At the ML-DFT-r2SCAN level, TaBPHO6 (Pna2_1) (T = 300 K) shows a κ_lat without phonon-isotope scattering of 5.6 W/m·K.
According to ML-DFT-r2SCAN, RbDy2YTa6Se14 (P6322) (temperature: 300) has a r2SCAN-BTE orientationally averaged lattice thermal conductivity at room temperature in the isotopically pure limit of 2.83 W/m·K.
At the ML-DFT-r2SCAN level, GaCu2BS4 (I-4) (T = 300 K) shows a κ_lat without phonon-isotope scattering of 7.5 W/m·K.
According to ML-r2SCAN+U, Ni5O8 (R-3m) (T = 300 K) has a κ_lat without phonon-isotope scattering of 33 W/m·K.
According to ML-DFT-r2SCAN, CaB2TeO6 (P4_1) (temperature: 300) has a r2SCAN-BTE orientationally averaged lattice thermal conductivity at room temperature in the isotopically pure limit of 2.18 W/m·K.
At the ML-DFT-r2SCAN level, Al2KSbO6 (Cm) (T = 300 K) shows a κ_lat without phonon-isotope scattering of 6.8 W/m·K.
According to ML-DFT-r2SCAN, Sc4N2Se2Te (C2/m) (at 300 K) has a κ_lat without phonon-isotope scattering of 5.3 W/m·K.
At the ML-DFT-r2SCAN level, BiGa31As8P24 (R3m) (temperature: 300) shows a r2SCAN-BTE orientationally averaged lattice thermal conductivity at room temperature in the isotopically pure limit of 18.1 W/m·K.
At the ML-r2SCAN+rVV10 level, HgMg4Se5 (P3m1) (T = 300 K) shows a κ_lat without phonon-isotope scattering of 3.8 W/m·K.
At the ML-DFT-r2SCAN level, SrLaCuO5B (P4bm) (T = 300 K) shows a κ_lat without phonon-isotope scattering of 3.10 W/m·K.
According to ML-DFT-r2SCAN, MgLiF3 (Pnma) (T = 300 K) has a κ_lat without phonon-isotope scattering of 4.0 W/m·K.
According to ML-DFT-r2SCAN, C4H12CuN10O2 (P2_1/c) has a r2SCAN-BTE orientationally averaged lattice thermal conductivity at room temperature in the isotopically pure limit of 1.79 W/m·K.
At the ML-r2SCAN+rVV10 level, TaTl2KS4 (Pmn2_1) (temperature: 300) shows a r2SCAN-BTE orientationally averaged lattice thermal conductivity at room temperature in the isotopically pure limit of 0.35 W/m·K.
At the ML-r2SCAN+rVV10 level, Ge3SiTe5 (P2_1/c) (T = 300 K) shows a κ_lat without phonon-isotope scattering of 0.69 W/m·K.
According to ML-r2SCAN+U, Fe6Al6CaO19 (P6_3/mmc) (T = 300 K) has a κ_lat without phonon-isotope scattering of 6.9 W/m·K.
According to ML-DFT-r2SCAN, Cs3Sb7Se12 (Cm) has a r2SCAN-BTE orientationally averaged lattice thermal conductivity at room temperature in the isotopically pure limit of 0.39 W/m·K.
According to ML-DFT-r2SCAN, iron diphosphide (Pna2_1) (T = 300 K) has a κ_lat without phonon-isotope scattering of 55 W/m·K.
At the ML-DFT-r2SCAN level, Sn2MnI6 (C2/m) (T = 300 K) shows a κ_lat without phonon-isotope scattering of 0.62 W/m·K.
At the ML-DFT-r2SCAN level, MnCe2BaS5 (I4/mcm) (T = 300 K) shows a κ_lat without phonon-isotope scattering of 1.22 W/m·K.
At the ML-r2SCAN+rVV10 level, NpYRb2S4 (P2/m) (T = 300 K) shows a κ_lat without phonon-isotope scattering of 3.5 W/m·K.
At the ML-DFT-r2SCAN level, CdGdLiAsNO4 (P1) (temperature: 300) shows a r2SCAN-BTE orientationally averaged lattice thermal conductivity at room temperature in the isotopically pure limit of 2.89 W/m·K.
According to ML-DFT-r2SCAN, Cu2Cd2O5 (P2/c) (at 300 K) has a κ_lat without phonon-isotope scattering of 4.9 W/m·K.
According to ML-r2SCAN+rVV10, Rb2Sn7Bi4Se21 (Pbcn) (temperature: 300) has a r2SCAN-BTE orientationally averaged lattice thermal conductivity at room temperature in the isotopically pure limit of 0.50 W/m·K.
According to ML-DFT-r2SCAN, ZnMg2Te3 (Imm2) (T = 300 K) has a κ_lat without phonon-isotope scattering of 11.9 W/m·K.